# ML estimates for possibly hypothetical materials (not simulated directly)

[ML-r2SCAN and r2SCAN+rVV10] SnCu2BaS4 [Ama2, #40]: static dielectric constant κ = 11
[ML-r2SCAN+rVV10 with HSE06 band edges] P21/c HfO2(10-1) on F-43m GaAs(110): VBO (film − the substrate) = -3.2 eV
[ML-r2SCAN with HSE06's shift] amorphous Ta63Al37 oxide (remark: a learned potential made the glass; this method failed a lab check): predicted Eg (Tauc) = 4.8 eV
[ML-DFT-r2SCAN] Sc2Pt3Th (30-31) [P6/mmm, #191]: surface energy per unit area = 1.4 J m⁻²